These calculated values have been blurred a little, so none is exact.

For reference, the approximate PBE0 (+1/0) CTL above the VBM for Ga on Al's site next to N on O's site in θ-Al2O3 (C2/m) is 2.01 eV.
Turning to Si-vacancy-assisted migration of Si-site Bi in 4H-silicon carbide (q = -2, unpaired electrons: 1), the approximate r2SCAN upper limit on E_mig for 3D diffusion amounts to about 4.2 eV.
We report the approximate r2SCAN upper limit on E_mig for 3D diffusion for Sn hopping between interstitial positions in monoclinic zirconia (q = +4) as about 2.36 eV.
At the approximate r2SCAN (VASP, relaxed) level, the electron SBH shift for the aluminum impurity occupying silicon site 3 in plane 5, surrounded by 4 Si, at an amorphous Ti0.50Si0.50 contact on silicon (wide sample 3) is about 0.3 eV.
The approximate r2SCAN prediction for the three-dimensional migration energy of Nb migration by the vacancy mechanism in TaC (Fm-3m, rock-salt, on Ta's site, paired with a vacancy of Ta) is 5.73 eV.
If approximate r2SCAN is used for v(Hf)–Nb(Hf) in m-hafnium oxide (remark: the host may rearrange around Nb_Hf–v_Hf(+1); the host may rearrange around Nb_Hf–v_Hf(0); Nb_Hf–v_Hf can rearrange into a lower defect), the resulting metastable (+1/0) CTL above the VBM is 1.3 eV.
With the approximate r2SCAN functional, the energy of vacancy formation for Pt-vacancy-assisted migration of Pt-site vanadium in fcc platinum (remark: In r2SCAN the guest polarises the host, so that the supercell has 14 Bohr magnetons at the lowest form, and 4 at the saddle) works out to 0.7 eV.
[approximate HSE06] The complex binding energy for neutral defects (positive means attraction) for v(Si)–Al(Si) in 4H-silicon carbide (P6_3mc) (remark: Al_Si–v_Si(0) can rearrange into a lower defect; Al_Si–v_Si can rearrange into a lower defect; v_Si can rearrange into a lower defect) is 0.09 eV.
We consider hexagonal CdS (0001)A with a Ge2As2Te5 (0001) overlayer, for which the approximate r2SCAN+rVV10 with HSE06 band edges conduction band offset (Ge2As2Te5 relative to CdS) is about -1.45 eV.
This section concerns the Σ7(123) rhodium bicrystal interface with oxygen incorporated interstitially at site 2, whose energy of segregation per defect in approximate r2SCAN is -0.69 eV.
The approximate dielectric-dependent hybrid with spin–orbit coupling number for the conduction band offset (SrZrO3 relative to KTaO3) of the KTaO3/SrZrO3 interface on a (001) PrScO3 substrate (remark: this method failed a lab check: barrier for electrons) is about 1.88 eV.
Approximate HSE06 puts the metastable (+1/0) CTL below the CBM for O(i)–Al(Y) in C-type yttrium oxide at about 4.68 eV.
Applied to Zr hopping between interstitial positions in zinc-blende ZnS (q = +2), approximate HSE06 gives the three-dimensional migration energy as 1.41 eV.
What does approximate HSE06 give for the complex binding energy for neutral defects (positive means attraction) of O(C)–N(C) in diamond (carbon)? 4.52 eV.
In the approximate r2SCAN description of a Σ3(111) grain boundary in Mo with O in hole 3, in a 2-fold cell, the energy of segregation per defect is -1.81 eV.
